Meanwhile, the ML-estimated melting temperature of RuS1.72O0.2 is 1109 K.

fwiw the ML-estimated melting temperature of Mn0.56Cd0.44Te is 1126 kelvin